Formula  Method  Remark  Ideal work of separation [J m-2]
Ga(010) deposited on B-terminated ReB2(0001)  ML-r2SCAN+rVV10  this method failed a lab check  1.58
Sn(100) deposited on LiGaO2(100)  ML-r2SCAN+rVV10  this method failed a lab check  1.17
Rh(001) on TaN(11−20) (ε-TaN structure)  ML-r2SCAN+rVV10  this method failed a lab check  3.38
Nb(110) deposited on KMgF3(110)  ML-r2SCAN+rVV10  this method failed a lab check  0.83
Co(0001) deposited on Nb2C(01−11)  ML-r2SCAN+rVV10  this method failed a lab check  3.97
Ir(001) deposited on N-terminated Ta2N(0001)  ML-r2SCAN+rVV10  this method failed a lab check  3.23
Fe(110) on HfO2(−111) (baddeleyite structure)  ML-r2SCAN+rVV10  this method failed a lab check  1.70
CuAu(101) deposited on Zr-terminated SrZrO3(101)  ML-r2SCAN+rVV10  this method failed a lab check  1.15
Pb(111) on YSi(010) (CrB structure)  ML-r2SCAN+rVV10  this method failed a lab check  1.34
Ru(0001) deposited on CdF2(111)  ML-r2SCAN+rVV10  this method failed a lab check  1.03
Al3Sc(111) deposited on Ru-terminated RuSi(111)  ML-r2SCAN+rVV10  this method failed a lab check  2.93
Pd(111) deposited on LaInO3(100)  ML-r2SCAN+rVV10  this method failed a lab check  1.61
Ir(001) deposited on Al-terminated Ti2AlC(0001)  ML-r2SCAN+rVV10  this method failed a lab check  5.48
Sb(0001) deposited on Sc2Si2O7(111)  ML-r2SCAN+rVV10  this method failed a lab check  0.29
Na(110) deposited on Sr-terminated SrHfO3(101)  ML-r2SCAN+rVV10  this method failed a lab check  0.57
Sr(111) deposited on NiSi2(111)  ML-r2SCAN+rVV10  this method failed a lab check  2.13